Surrogate-model predictions

tetragonal NbAs(101) with a cubic La(111) overlayer | surrogate r²SCAN+rVV10 | work of separation: 3.02 J/m²
Cmcm TiSi2(010) on Pa-3 MgTe2(100) | surrogate r²SCAN+rVV10 (remark: this method failed a lab check: work of separation) | work of separation: 1.37 J/m²
rhombohedral YI₃(0001) with a trigonal MgBr₂(0001) overlayer | surrogate r²SCAN+rVV10 | work of separation: 0.17 J/m²
bcc Ta(110) with an orthorhombic RuB₂(110) overlayer | surrogate r²SCAN+rVV10 | work of separation: 5.44 J/m²
L12 NbIr₃(110) with a rhombohedral PdCoO₂(011̄2) overlayer | surrogate r²SCAN+rVV10 | work of separation: 3.23 J/m²
cubic HfO₂(110) with an A15 Nb₃Au(110) overlayer | surrogate r²SCAN+rVV10 (remark: this method failed a lab check: work of separation) | work of separation: 2.82 J/m²
cubic BaF₂(111) with a trigonal Sc₂C(0001) overlayer | surrogate r²SCAN+rVV10 (remark: this method failed a lab check: work of separation) | work of separation: 0.92 J/m²
trigonal InSiTe₃(0001) with a rhombohedral InSe(0001) overlayer | surrogate r²SCAN+rVV10 | work of separation: 0.29 J/m²
matlockite-type PbBrF(001) with a cubic TiPtSn(100) overlayer | surrogate r²SCAN+rVV10 | work of separation: 0.85 J/m²
orthorhombic Bi₂GeO₅(110) with a tetragonal TiAl(001) overlayer | surrogate r²SCAN+rVV10 (remark: this method failed a lab check: work of separation) | work of separation: 3.46 J/m²
R-3m PdCoO2(0001) on Pnma CaSc2O4(001) | surrogate r²SCAN+rVV10 (remark: this method failed a lab check: work of separation) | work of separation: 2.04 J/m²
hexagonal Tb(101̄1) with a tetragonal Ni₂B(110) overlayer | surrogate r²SCAN+rVV10 | work of separation: 4.15 J/m²
orthorhombic InVO₄(011) with a fcc Cu(100) overlayer | surrogate r²SCAN+rVV10 (remark: this method failed a lab check: work of separation) | work of separation: 1.28 J/m²
rhombohedral Sr₃P₂O₈(011̄5) with a hexagonal Zn(101̄0) overlayer | surrogate r²SCAN+rVV10 (remark: this method failed a lab check: work of separation) | work of separation: 0.66 J/m²
orthorhombic AlTaO₄(010) with a tetragonal CoSn₂(110) overlayer | surrogate r²SCAN+rVV10 (remark: this method failed a lab check: work of separation) | work of separation: 0.61 J/m²
P-3m1 BaMg2P2(0001) on F-43m AlP(111)A | surrogate r²SCAN+rVV10 | work of separation: 1.33 J/m²
tetragonal Rb₂HgO₂(001) with a body-centered tetragonal In(101) overlayer | surrogate r²SCAN+rVV10 (remark: this method failed a lab check: work of separation) | work of separation: 0.28 J/m²
loellingite FeAs₂(010) with a C15 YPt₂(110) overlayer | surrogate r²SCAN+rVV10 (remark: this method failed a lab check: work of separation) | work of separation: 2.17 J/m²
tetragonal Ba₂SnO₄(001) with a bcc Ta(110) overlayer | surrogate r²SCAN+rVV10 (remark: this method failed a lab check: work of separation) | work of separation: 1.16 J/m²
rhombohedral Sr₃P₂O₈(0001) with an orthorhombic KO(111) overlayer | surrogate r²SCAN+rVV10 | work of separation: 0.61 J/m²
bcc Na(100) with a fcc Cu(111) overlayer | surrogate r²SCAN+rVV10 | work of separation: 1.21 J/m²
cubic BAs(110) with a tetragonal KInTe₂(110) overlayer | surrogate r²SCAN+rVV10 | work of separation: 0.63 J/m²
rhombohedral RbSmS₂(0001) with a cubic Rb₂PtCl₆(111) overlayer | surrogate r²SCAN+rVV10 | work of separation: 0.31 J/m²
hexagonal Ru(101̄0) with an α-MoGe₂(101) overlayer | surrogate r²SCAN+rVV10 | work of separation: 4.07 J/m²